Surrogate-model predictions

Formula  Functional  Remark  Result
Fm-3m Pb(100)/Pm-3m HoTl(111)  ML-predicted r2SCAN+rVV10  -  work of separation per unit area 1.48 J m-2
Tl(0001) on ZrSiO4(100) (zircon structure)  ML-predicted r2SCAN+rVV10  this method failed a lab check: a work of adhesion's change between two substrates  interface separation energy 0.49 J m-2